Pt(111) on TiO2(101) (anatase structure)
functional: ML-r2SCAN+rVV10 with HSE06 band edges
barrier height ΦBn: 0.58 eV

monoclinic Y2MoO6 (100)/orthorhombic BaTiO3 (100) junction
functional: ML-r2SCAN+rVV10
remark: this method failed a lab check
work of separation per unit area: 1.52 J/m²

CuSn2Ti (space group No. 123), (113) facet
functional: ML-r²SCAN
E_ads(H) from r2SCAN: -0.29 eV

Co(0001) on NiGe(210) (MnP structure)
functional: ML-r2SCAN+rVV10
remark: this method failed a lab check
interface separation energy: 2.94 J/m²

PrInO3 (space group Pnma), Mg on In's site
functional: ML-r2SCAN with HSE06 band edges
remark: further charges may be stable; 4f levels left out
acceptor ionization energy (0/−1): 0.61 eV

CoLa2O6Rh (space group No. 14)
functional: ML-HSE
ε(0): 21.2

Zr2Ga/Si (001) contact
functional: ML-r2SCAN with HSE06 band edges
remark: this method failed a lab check
barrier height ΦBn: 0.24 eV

Mn2SiTe4Zn (space group No. 8)
functional: ML-r2SCAN+rVV10
predicted energy band gap: 0.67 eV

FeGe2Ru (space group No. 225)
functional: ML-r²SCAN
predicted energy band gap: 0.00 eV

Ti5Ge3/AlGaSb2 (110) contact
functional: ML-r²SCAN
interface energy: 0.94 J/m²

Au2GaMg4 (space group No. 166)
functional: ML-r²SCAN
G-modulus: 23.4 GPa

CaF8O2V2 (space group No. 12)
functional: ML-r2SCAN+rVV10
conduction-band effective mass: 14.4 m₀

In2LaLi2SmZn2 (space group No. 6)
functional: ML-r²SCAN
plasma frequency ωp: 2.68 eV

In0.875Al0.125As0.25P0.75/AlSb heterojunction on InAs(001)
functional: ML-HSE06+SOC
remark: this method failed a lab check
conduction band offset (AlSb relative to In0.875Al0.125As0.25P0.75): 0.90 eV

Mo5O8Sr (space group No. 14), (010) facet, from the bulk band edges
functional: ML-r²SCAN
E_vac − E_VBM: 4.64 eV

La2ScCo2B2N3 (space group I4/mmm)
functional: ML-r²SCAN
plasma frequency ωp: 2.55 eV

hexagonal PbI2 (0001) [4H polytype]/cubic BaZrO3 (100) junction
functional: ML-r2SCAN+rVV10
remark: this method failed a lab check
work of separation per unit area: 0.30 J/m²

Ga0.9375In0.0625N/GaN heterojunction on GaN(0001)
functional: ML-HSE06+SOC
remark: this method failed a lab check
conduction band offset (GaN relative to In0.0625Ga0.9375N): 0.17 eV

C16Sc7W9 (space group No. 166), neutral C vacancy (V_C), C-rich
functional: ML-r²SCAN
E_f: -0.22 eV

HfO2 with a crystalline Tc3Ta metal gate
functional: ML-r²SCAN
remark: a learned potential made the glass; this method failed a lab check
effective work function of the metal on the dielectric: 4.12 eV

hexagonal MgB2 (10-11)/tetragonal ZrGeO4 (001) junction
functional: ML-r2SCAN+rVV10
remark: this method failed a lab check
work of separation per unit area: 1.76 J/m²

In5NbRh6 (space group No. 123)
functional: ML-r²SCAN
bulk modulus B0: 178 GPa

AsS2Si6Ti15 (space group No. 123)
functional: ML-r²SCAN
plasma frequency ωp: 2.33 eV

AlCu2GaSe4 (space group No. 121), N-for-Se substitution (N_Se)
functional: ML-r2SCAN with HSE06 band edges
remark: further charges may be stable
acceptor ionization energy (0/−1): 0.32 eV

non-crystalline zirconium lanthanum tellurium oxide (La/(Zr+La+Te) = 0.42, Te/(Zr+La+Te) = 0.08)
functional: ML-r²SCAN
remark: a learned potential made the glass
static dielectric constant: 23.6

InN2Ta2 (space group No. 36)
functional: ML-r²SCAN
G-modulus: 86 GPa

silver (space group No. 225), Fe in dilute solid solution
functional: ML-r²SCAN
impurity solution energy relative to its pure element: 1.23 eV

FeGaMg (space group No. 57), (120) facet
functional: ML-GGA-PBEsol
specific surface energy: 1.45 J/m²

AlBiCa6GaP (space group No. 62)
functional: ML-HSE
predicted energy band gap: 0.12 eV

W (111)/monolayer Bi2Te3 contact
functional: ML-r2SCAN+rVV10 with HSE06 band edges
remark: this method failed a lab check
barrier height ΦBn: -0.69 eV

InPd3Sr2Zn4 (space group No. 115)
functional: ML-r²SCAN
ΔHf: -0.52 eV/atom

Ag4Al3Zn (space group No. 139)
functional: ML-r²SCAN
G-modulus: 27.5 GPa